Values estimated by a neural network.

| crystal | symmetry | system | theory | remark | result |
|---|---|---|---|---|---|
| PbCO3 | Pnma | Ni on O's site | ML-r2SCAN with HSE06 band edges | further charges may be stable | donor level (+1/0) above Ev 2.32 eV |
| WMoRh | No. 6 | - | ML-DFT (r2SCAN) | without LO-TO splitting | ω_max(Γ) 238 cm⁻¹ |
| InGaP2(001)–PtZn interface | - | - | ML-r2SCAN with HSE06 band edges | this method failed a lab check | ΦBn 0.84 eV |
| Cu2PdInS4 | No. 121 | - | ML-DFT (r2SCAN) | - | bulk modulus 83 GPa |
| SrSnO3 | Pnma | N on O's site | ML-hybrid DFT (HSE06) | further charges may be stable | donor level (+1/0) above Ev 1.35 eV |
| BaPd2F8 | No. 12 | - | ML-HSEsol | - | optical permittivity ε_opt 3.10 |
| Gd24BiAl7O48 | No. 8 | - | ML-DFT (r2SCAN) | - | heat of formation -3.58 eV/atom |
| Ta4MnAl4Co5Bi2 | No. 23 | (011) facet | ML-DFT (r2SCAN) | - | fluorine adsorption energy calculated with the r²SCAN functional -2.17 eV |
| Ca3NpO6 | R-3 | - | an ML model of an optimally tuned hybrid with spin-orbit coupling | - | estimated band gap Eg 5.13 eV |
| interface between crystalline Y3W and a-HfO2 | - | - | ML-DFT (r2SCAN) | a learned potential made the glass; this method failed a lab check | effective work function of the metal on the dielectric 3.35 eV |
| GeSb2Te4 | No. 160 | Cu_Ge | ML-r2SCAN+rVV10 with HSE06 band edges | further charges may be stable | acceptor level (0/-1) above Ev 0.00 eV |
| SrY2Mg8Si3Au4 | P-6m2 | (10-10) surface | ML-DFT (r2SCAN) | - | oxygen adsorption energy calculated with the r²SCAN functional -2.43 eV |